Machine-learning estimates, not calculations

According to estimated HSE06, As on O's site next to Y on Hf's site in monoclinic HfO2 (space group P21/c) has a complex binding energy (As_O (q = +2) + Y_Hf (q = -1) -> (As_O–Y_Hf) (q = +1), energy released on pairing) of 0.77 eV.